Approximate values from a learned model for possibly hypothetical materials.

Crystal; Symmetry; Method; Result
Mg2GaSi3; Amm2; ML-r2SCAN, from the Fermi surface; average unscreened plasma frequency 6.1 eV
Tl₂Fe₈BiSb₂₄; No. 12; ML-r2SCAN meta-GGA; Drude plasma energy ħΩ_p 1.5 eV
La₅In₂Ni₂Sb₃Au₂; No. 143; ML-r2SCAN meta-GGA; Drude plasma energy ħΩ_p 1.7 eV
LaMg₂Sc₃N₆; No. 62; ML-r2SCAN meta-GGA; Drude plasma energy ħΩ_p 1.8 eV
Ru₄RhGa₅; No. 123; ML-r2SCAN meta-GGA; Drude plasma energy ħΩ_p 6.3 eV
La2Co3Ga; Fmmm; ML-r2SCAN meta-GGA; Drude plasma energy ħΩ_p 2.0 eV
Zr₃In₂Sc₄; No. 12; ML-r2SCAN meta-GGA; Drude plasma energy ħΩ_p 2.1 eV
CoC; No. 187; ML-r2SCAN meta-GGA; Drude plasma energy ħΩ_p 3.9 eV
YRh₆Si₃Sb; No. 194; ML-r2SCAN meta-GGA; Drude plasma energy ħΩ_p 3.4 eV
EuDyGaC₆; No. 71; ML-r2SCAN, from the Fermi surface; average unscreened plasma frequency 2.6 eV
Cu₅Sr; No. 12; ML-r2SCAN meta-GGA; Drude plasma energy ħΩ_p 5.6 eV
YGaAl2; P4/mmm; ML-r2SCAN meta-GGA; Drude plasma energy ħΩ_p 6.4 eV
Y₄Ni₂Ag₅; No. 10; ML-r2SCAN meta-GGA; Drude plasma energy ħΩ_p 3.6 eV
Au₈Zn₂Ge; No. 123; ML-r2SCAN meta-GGA; Drude plasma energy ħΩ_p 6.8 eV
Fe6Co; I4/mmm; ML-r2SCAN meta-GGA; Drude plasma energy ħΩ_p 6.1 eV
Nb₃B₄; No. 10; ML-r2SCAN meta-GGA; ħω_p (r²SCAN) 5.4 eV
Nb₅GaCu₂Rh₃Au₃; No. 6; ML-r2SCAN meta-GGA; Drude plasma energy ħΩ_p 3.0 eV
ScNiZn; No. 194; ML-r2SCAN meta-GGA; Drude plasma energy ħΩ_p 5.1 eV
MgPdGa6; C2/m; ML-r2SCAN meta-GGA; Drude plasma energy ħΩ_p 6.3 eV
Ba9Sn3N2; P-3m1; ML-r2SCAN meta-GGA; Drude plasma energy ħΩ_p 1.3 eV
Ti₄VNi; No. 12; ML-r2SCAN meta-GGA; Drude plasma energy ħΩ_p 2.4 eV
SrAu₄Ga₄; No. 137; ML-r2SCAN meta-GGA; Drude plasma energy ħΩ_p 4.9 eV
ScCr₁₅As₁₂P; No. 183; ML-r2SCAN meta-GGA; Drude plasma energy ħΩ_p 1.4 eV
Sc6P2N; P21/c; ML-r2SCAN+rVV10; Drude plasma energy ħΩ_p 1.6 eV